Estimates for ideal, clean interfaces

According to estimated r²SCAN+rVV10, face-centered cubic Rh(110) deposited on NaCl-type NaI(100) (remark: this method failed a lab check: work of separation) has a work of separation of 0.9 J/m².

According to estimated r²SCAN+rVV10, orthorhombic Cr3C2(001) deposited on tetragonal BaTiO3(110) (remark: this method failed a lab check: work of separation) has a work of separation of 2.2 J/m².

According to estimated r²SCAN+rVV10, Ti(0001) on C(110) (diamond structure) (remark: this method failed its lab check) has a work of separation of 6.4 J/m².

At the estimated r²SCAN+rVV10 level, cubic BaSnO3(110) deposited on orthorhombic Au2O3(110) shows a work of separation of 2.3 J/m².

According to estimated r²SCAN+rVV10, Pt3Sn(111) on top of wurtzite-structured GaN(11−20) (remark: this method failed its lab check) has a work of separation of 2.1 J/m².

At the estimated r²SCAN+rVV10 level, cubic LuRh2(111) deposited on cubic CoSi2(111) shows a work of separation of 4.4 J/m².

According to estimated r²SCAN+rVV10, TiO2(110) (P42/mnm) deposited on cubic K2PdCl6(111) has a work of separation of 0.3 J/m².

According to estimated r²SCAN+rVV10, orthorhombic V3B4(001) deposited on ReO3-type ScF3(110) (remark: this method failed a lab check: work of separation) has a work of separation of 1.1 J/m².

At the estimated r²SCAN+rVV10 level, In(101) on top of fluorite-structured SrF2(111) (remark: this method failed a lab check: a work of adhesion's change between two substrates) shows a work of separation of 0.3 J/m².

At the estimated r²SCAN+rVV10 level, monoclinic Sr2B2O5(101) deposited on polar orthorhombic ZrO2(100) shows a work of separation of 1 J/m².

According to estimated r²SCAN+rVV10, tetragonal CrO2(110) deposited on SiC(110) (F-43m) (remark: this method failed a lab check: work of separation) has a work of separation of 2.7 J/m².

At the estimated r²SCAN+rVV10 level, cubic TaC(100) deposited on cubic LuMg(110) shows a work of separation of 2.7 J/m².